Surrogate-model predictions

| formula | functional | remark | work of separation [J m⁻²] |
|---|---|---|---|
| orthorhombic Pd₇Se₄(010) on a Mn5Si3-type Ti₅Si₃(101̄0) substrate | ML-predicted r2SCAN+rVV10 | - | 4.16 |
| P-3m1 HfSe2(0001) on R-3c NaNO3(0001) | ML-predicted r2SCAN+rVV10 | - | 0.18 |
| fcc Cu(110) on a hexagonal MoS₂(0001) substrate | ML-predicted r2SCAN+rVV10 | this method failed a lab check: work of separation | 1.16 |
| CsCl-type TbMg(100) on a rhombohedral perovskite LaCuO₃(011̄2) substrate | ML-predicted r2SCAN+rVV10 | - | 7.3 |